Estimates, from a fitted model

For each compound: ML-estimated lattice thermal conductivity [W/(m K)]; ML-estimated volume modulus [GPa]; ML-estimated thermal conductivity [W/(m K)]; ML-estimated Debye temperature [K]; ML-estimated melting point [K]
PrCo1.96Zn0.04P2 (I4/mmm) is 7.2 103 14 389 1718
KSnAsO4 is 1.73 43.2 1.9 301 1115
Yb0.8648Eu0.0752Fe4Sb12.07 is 1.23 89 1.5 285 1149
FeIr3 is 8.7 290 35 372 2131
EuSb2Te is 1.20 37.3 1.5 180 1283
HgSe0.94S0.06 is 0.476 55 0.8 145 986
Sr0.94Fe3.95Mn0.05Te12.08 is 1.52 53 1.1 227 1105
Tm0.19Dy0.81Al2 is 4.60 85 16 391 1684
Zr5GeSb3 is 4.24 115 7.2 319 2174
tetragonal SrPPt0.8Pd2.2 (P4/nmm) is 2.09 108 16 206 1446
Nd0.17Ce0.68Fe4Sb12 is 1.33 89 1.8 301 1205
SAlRu2 is 8.1 200 26 398 1780
CeMg2Au4 is 1.81 88 18 179 1308
Nb0.86CoSb0.95O0.05 is 4.19 154 6.8 362 1671
YGaRh is 3.21 106 15 247 1552
orthorhombic La4As5Se13 (Pbam) is 0.77 42.8 0.77 214 1097